Neural-network predictions for materials that may not exist (not simulated directly):

Compound & Symmetry & Case & Method & Remark & Result \\
\hline
bilayer HfNCl & - & - & ML-r²SCAN+rVV10 & this method failed a lab check & work of separation 0.25 J/m² \\
ScRhIrGe₂ & I4̄m2 & - & ML-r²SCAN & - & shear modulus 68 GPa \\
NiSi₂(110)/BiOBr monolayer contact & - & - & ML-r²SCAN+rVV10 & - & unrelaxed work of separation 0.3 J/m² \\
HoNiIn4 & Cmcm & neutral In vacancy, In-rich & ML-r²SCAN & - & formation energy 0.8 eV \\